# Neural-network predictions

When monolayer PtS₂ supported on Au(100) is calculated with ML-r²SCAN+rVV10, the unrelaxed work of separation is 0.85 J/m².

When monolayer PdSe₂ supported on ZrC(100) is calculated with ML-r²SCAN+rVV10, the unrelaxed work of separation is 1.30 J/m².

We ran ML-r²SCAN+rVV10 on monolayer Sb2Te3 on Td-MoTe2 and found that its unrelaxed work of separation is 0.27 J/m².

We ran ML-r²SCAN+rVV10 on monolayer GaTe supported on Pd(111) and found that its unrelaxed work of separation is 1.44 J/m².

We ran ML-r²SCAN+rVV10 on monolayer WSSe (S side down) supported on Tl(101̄0) and found that its unrelaxed work of separation is 0.41 J/m².

We ran ML-r²SCAN+rVV10 on monolayer PdS₂ supported on Ca₂N and found that its unrelaxed work of separation is 2.25 J/m².

When monolayer MoSi₂N₄ supported on Pb(110) is calculated with ML-r²SCAN+rVV10, the unrelaxed work of separation is 0.29 J/m².

We ran ML-r²SCAN+rVV10 on monolayer WSi₂N₄ supported on ZrN(100) and found that its unrelaxed work of separation is 0.61 J/m².

When monolayer BiOBr supported on Nb₂CS₂ is calculated with ML-r²SCAN+rVV10, the unrelaxed work of separation is 0.25 J/m².

When monolayer GeS on Cr(100) is calculated with ML-r²SCAN+rVV10, the unrelaxed work of separation is 5.39 J/m².

When monolayer phosphorene on Co(0001) is calculated with ML-r²SCAN+rVV10, the unrelaxed work of separation is 3.27 J/m².

When monolayer MoSSe (Se side down) supported on ZrSiS is calculated with ML-r²SCAN+rVV10, the unrelaxed work of separation is 0.30 J/m².

We ran ML-r²SCAN+rVV10 on monolayer GeS supported on Ir(111) and found that its unrelaxed work of separation is 2.16 J/m².

We ran ML-r²SCAN+rVV10 on monolayer ZrNCl supported on Pt₃Sn(111) and found that its unrelaxed work of separation is 0.32 J/m².

We ran ML-r²SCAN+rVV10 on monolayer PdSe₂ supported on Mo(110) and found that its unrelaxed work of separation is 4.63 J/m².

When monolayer phosphorene supported on Cr(110) is calculated with ML-r²SCAN+rVV10, the unrelaxed work of separation is 5.05 J/m².